Estimates from a network trained on simulations for possibly hypothetical materials.

| compound | space group | system | method | remark | result |
|---|---|---|---|---|---|
| TbScSbAsS8 | P2_1/c | - | ML-DFT (r2SCAN) | without LO-TO splitting | highest optical phonon frequency at Γ 431 1/cm |
| Al2TiO5 | Pnna | - | ML-DFT (r2SCAN) | - | shear modulus μ 99 GPa |
| Fr2TcO2Br4 | C2/m | - | ML-r2SCAN+rVV10 | - | m_h 7 m0 |
| CuPd(110) on YTaO4(−111) (M′-fergusonite structure) | - | - | ML-r2SCAN+rVV10 | this method failed a lab check | work of interfacial separation per unit area 1.0 J/m^2 |
| P-3m1 SnSe2(0001) on I-42d CuInS2(101) | - | - | ML-r2SCAN+rVV10 with HSE06 band edges | - | VBO (film − the substrate) -0.4 eV |
| Ca2Ag2Ga3Sn | Cm | - | ML-DFT (r2SCAN) | - | B_0 61 GPa |
| Fe(100) (Im-3m)/Cu(110) (Fm-3m), coincidence cell 3 | - | - | ML-r2SCAN+rVV10 | this method failed a lab check | interface separation energy 3.4 J/m^2 |
| V3As | I-4 | - | ML-DFT (PBEsol) | - | ρ(300 K) 212 μΩ cm |
| Ag3SbTeSeS2 | Pnma | (210) surface | ML-DFT (r2SCAN) | - | ionization potential (IP) 5.5 eV |
| PrOH | R-3m | N on O's site | ML-hybrid DFT (HSE06) | further charges may be stable; 4f levels left out | acceptor ionization energy (0/-) 1.5 eV |
| Sm3BiO6 (0001) surface | R-3 | - | ML-DFT (r2SCAN) | 4f levels left out | ionization potential (IP) 3.9 eV |
| monolayer MoTe2 supported on Zn(0001) | - | - | ML-r2SCAN+rVV10 | - | unrelaxed work of adhesion 0.5 J/m^2 |
| Ti2NbV | F-43m | - | ML-r2SCAN+rVV10 | - | shear modulus μ 27 GPa |
| Sr3MgZn6Ag2 | Amm2 | - | ML-DFT (r2SCAN) | - | plasma frequency 4.1 eV |
| Lu2ZrO5 | Cmcm | substitutional manganese impurity at the zirconium site (Mn_Zr) | ML-r2SCAN with HSE06 band edges | further charges may be stable | charge-state transition level (+/0) referenced to the VBM 1.1 eV |
| a-ZrO2 with a crystalline Ag3Ta overlayer, with 2 interfacial O atoms per nm² | - | - | ML-DFT (r2SCAN) | a learned potential made the glass | unrelaxed W_sep 2.7 J/m^2 |